Compound & Symmetry & System & Method & Surface energy [J m⁻²] \\
\hline
Fe₅Zr & Cmmm & (110) face & ML-r²SCAN & 2.30 \\